Estimated by a model fitted to DFT

The C-Zr pair (C_O–Zr_Ge) in argutite (GeO2) was studied in ML-estimated DFT-HSE06, where its binding energy Eb (neutral pair from neutral constituents, energy released on pairing) equals -0.3 eV.

Within estimated DFT-HSE06, C migration by the interstitial mechanism in ZrO2 [P42/nmc] (tetragonal, charge +4) is found to have a migration barrier of 1.58 eV.

The Cd-Ge pair (Cd_Si–Ge_Si) in zircon-type ZrSiO4 was studied in ML-DFT-HSE06, where its binding energy Eb (Cd_Si^{-2} + Ge_Si^{0} ⇌ (Cd_Si-Ge_Si)^{-2}, energy released on pairing) equals 0.01 eV.

Within estimated DFT-HSE06, the Ge-Zn pair (Ge_Ga–Zn_Ga) in gallium nitride (GaN) is found to have a binding energy Eb (n-type limit, EF = Ec, energy released on pairing) of 0.52 eV.